Estimates from a network trained on simulations (not calculations):

When AgBCo2O5 [C2/m] is calculated with ML-r²SCAN+U, the mean electron effective mass is 2.6 m_e.